compound	space group	system	theory	remark	transition level above valence band (0/-1) [eV]
Mg₂In₄Si₅O₁₈	No. 66	Li atom occupying a Mg lattice site	ML-DD-RSH-CAM	further charges may be stable	2.54
CdTe	P63mc	Li on Cd's site	ML-DD-RSH-CAM	further charges may be stable	0.07
Cs₃ZnH₅	No. 140	Gd atom occupying a Zn lattice site	ML-r²SCAN with HSE06 band edges	further charges may be stable; 4f levels left out	3.19
BaMg2WN4	P3121	N on W's site	ML-hybrid DFT (HSE06)	further charges may be stable	2.33
BaZn₂O₃	No. 44	native O interstitial	ML-r²SCAN with HSE06 band edges	further charges may be stable	1.84
AgHg₂AlS₄	No. 121	N atom occupying a S lattice site	ML-r²SCAN with HSE06 band edges	further charges may be stable	0.58
FeAgS₂	No. 62	Ge atom occupying a Fe lattice site	ML-r²SCAN+rVV10 with HSE06 band edges	further charges may be stable	1.10
LiBeN	No. 14	C atom occupying a N lattice site	ML-r²SCAN with HSE06 band edges	further charges may be stable	2.01
AlP	No. 216	C atom occupying a P lattice site	ML-r²SCAN with HSE06 band edges	further charges may be stable	0.13
SrCaZnP₂	No. 36	C atom occupying a P lattice site	ML-DD-RSH-CAM	further charges may be stable	0.29
Li₂Al₄NbVN₈	No. 4	Ga atom occupying a N lattice site	ML-hybrid DFT (HSE06)	further charges may be stable	3.00
RaNb₂O₆	No. 227	Au atom occupying a Ra lattice site	ML-hybrid DFT (HSE06)	further charges may be stable	1.67
Mg2SiO4	Cmmm	interstitial Si	ML-hybrid DFT (HSE06)	further charges may be stable	6.02
Ag2In2TeSe3	C2	Te vacancy	ML-DD-RSH-CAM	further charges may be stable	1.17
Cu2O	Pn-3m	interstitial H	ML-r²SCAN with HSE06 band edges	further charges may be stable	1.45
NaMgSiO₃(OH)	No. 4	Ti atom occupying a Mg lattice site	ML-r²SCAN with HSE06 band edges	further charges may be stable	5.93
SrSn₂P₂	No. 105	Sr-site vacancy	ML-hybrid DFT (HSE06)	further charges may be stable	0.02
BaGe₄O₉	No. 150	Al atom occupying a Ge lattice site	ML-hybrid DFT (HSE06)	further charges may be stable	1.15
Li₄MgGe₂S₇	No. 9	S-site vacancy	ML-r²SCAN+rVV10 with HSE06 band edges	further charges may be stable	3.24
CrO3	Ama2	P on Cr's site	ML-r²SCAN+rVV10 with HSE06 band edges	further charges may be stable	2.32
BaSe	No. 225	Br atom occupying a Se lattice site	ML-hybrid DFT (HSE06)	further charges may be stable	3.24
ZrF4	P21/c	Al on Zr's site	ML-hybrid DFT (HSE06)	further charges may be stable	1.94
ZnAlAsSe	No. 160	O atom occupying an As lattice site	ML-r²SCAN+rVV10 with HSE06 band edges	further charges may be stable	1.60
CuAlSnSe₄	No. 82	Co atom occupying a Sn lattice site	ML-r²SCAN+rVV10 with HSE06 band edges	further charges may be stable	0.56